Machine-learning estimates, not calculations

Task: estimate the estimated HSE06 result for Sn on In's site next to interstitial Be in c-In2O3.
Answer: fixed-charge binding energy for Sn_In(+1) + Be_i(+2) → Sn_In–Be_i(+3) -0.72 eV

Q: What does surrogate HSE06 give for a vacancy on the Al site next to an extra, interstitial Na atom in θ-Al2O3?
A: The defect-pair binding energy for v_Al(-2) + Na_i(+1) → v_Al–Na_i(-1) is 2.58 eV.